Actually the ML-estimated band gap energy of N2H8CuF0.1Cl1.9Br2 is 2.45 eV.
Actually the ML-estimated hardness H of Mg0.595Sc0.105Al0.15N0.15B2 is 25.2 GPa.